1. Na₂CrF₈ [C2/m]: ML-r2SCAN energy separation to the next valence band of the same spin 0.107 eV
2. LiScCo₂O₅ [P1̄]: ML-r2SCAN+U energy separation to the next valence band of the same spin 0.028 eV
3. Rb₃Sr₂CeO₆ [C2/m]: ML-r2SCAN energy separation to the next valence band of the same spin 0.009 eV
4. Ra₆MgRu₂O₁₂ [C2/m]: ML-r2SCAN energy separation to the next valence band of the same spin 0.010 eV
5. CeZn₂Ge₄O₁₂ [P1]: ML-r2SCAN+U energy separation to the next valence band of the same spin 0.060 eV
6. Cs2Cu3NiF10 [P-1]: ML-r2SCAN+U energy separation to the next valence band of the same spin 0.037 eV
7. Ba₆Mg₉Mn₄B₆O₂₈ [R3̄m]: ML-r2SCAN+U energy separation to the next valence band of the same spin 0.012 eV
8. Ca3CuTiO6 [C2/c]: ML-r2SCAN energy separation to the next valence band of the same spin 0.003 eV
9. V₂H₃WO₄F [P1̄]: ML-r2SCAN+U+rVV10 energy separation to the next valence band of the same spin 0.022 eV
10. CuBi(PS₄)₂ [P2₁/m]: ML-r2SCAN energy separation to the next valence band of the same spin 0.015 eV
11. K3CePu2S6 [C2/m]: ML-r2SCAN+rVV10 energy separation to the next valence band of the same spin 0.568 eV
12. Ca₃GdZnRuO₈ [Amm2]: ML-r2SCAN energy separation to the next valence band of the same spin 0.022 eV
13. Co3NbO4 [Cmcm]: ML-r2SCAN+U energy separation to the next valence band of the same spin 0.058 eV
14. Mg₈GaFe₃O₁₃ [R3̄]: ML-r2SCAN+U energy separation to the next valence band of the same spin 0.060 eV
15. Cu4O(SO3)3 [I41/amd]: ML-r2SCAN energy separation to the next valence band of the same spin 0.002 eV
16. Ba₂AcNpO₆ [P1̄]: ML-r2SCAN energy separation to the next valence band of the same spin 0.569 eV